Surrogate-model predictions

1. rhombohedral bismuth telluride (0001) on an orthorhombic Rb$_{2}$Se$_{3}$(110) substrate: ML-r2SCAN+rVV10 work of separation 0.2 J/m²
2. body-centered tetragonal indium(101) on a tetragonal Ba$_{2}$Nb$_{5}$O$_{9}$(001) substrate: ML-r2SCAN+rVV10 work of separation 1 J/m²
3. cubic thorium mononitride (100) on a tetragonal barium calcium tungstate (001) substrate: ML-r2SCAN+rVV10 (remark: this method failed a lab check: work of separation) work of separation 1.8 J/m²
4. orthorhombic ZrPtGe(101) on a hexagonal niobium diselenide (0001) substrate: ML-r2SCAN+rVV10 work of separation 1.5 J/m²
5. cubic Ta$_{3}$Al$_{2}$C(100) on a scheelite-type hafnium germanate (001) substrate: ML-r2SCAN+rVV10 (remark: this method failed a lab check: work of separation) work of separation 2.4 J/m²
6. Fm-3m HfC(100) on P63/mmc InGaO3(10-12): ML-r2SCAN+rVV10 (remark: this method failed a lab check: work of separation) work of separation 2.1 J/m²
7. Fd-3m SrPd2(111) on Fm-3m AcH2(111): ML-r2SCAN+rVV10 work of separation 1.5 J/m²
8. Fm-3m Cu(111) on R-3m MgCN2(01-12): ML-r2SCAN+rVV10 (remark: this method failed a lab check: work of separation) work of separation 0.6 J/m²
9. tetragonal cadmium tin arsenide (100) on a zinc-blende zinc telluride (100) substrate: ML-r2SCAN+rVV10 work of separation 0.6 J/m²
10. hexagonal aluminum nitride (11$\bar{2}$0) on an orthorhombic distrontium germanide (001) substrate: ML-r2SCAN+rVV10 work of separation 1 J/m²
11. trigonal platinum diselenide (0001) on an antifluorite diiridium phosphide (111) substrate: ML-r2SCAN+rVV10 work of separation 1.8 J/m²
12. cubic ZrRu(100) on a cubic sodium fluoride (100) substrate: ML-r2SCAN+rVV10 (remark: this method failed a lab check: work of separation) work of separation 1.3 J/m²